1. monoclinic CrCoBi2O6 (space group No. 14): ML-r2SCAN+U and HSE06 centre of the most intense infrared absorption band 343 1/cm
2. monoclinic MoWO6 (space group No. 4): ML-r2SCAN+U and HSE06 centre of the most intense infrared absorption band 639 1/cm